Estimated by a model fitted to DFT

Compound; System; Theory; Remark; Location of ε(+2/+1) above the valence band edge [eV]
monoclinic HfO2; substitutional Al on the Hf site and the O interstitial side by side; ML-HSE06; shallow levels aren't counted; 0.38